- V5In3 (P6_3/mcm): ML-r²SCAN optical absorption per unit volume of a small spherical particle in water between 400 and 700 nm 13.8 μm²/μm³
- Si3FeNi2O9 (P-3m1): ML-r2SCAN+U θ_Debye 638 K
- Mg2In2Si2Hg2O11 (R3m), calculated at 300 K: ML-r²SCAN C_V/V 2.45 MJ/(m³ K)
- Y4MnZnAl2 (R-3m): ML-r²SCAN lowest plasmon frequency 13.0 eV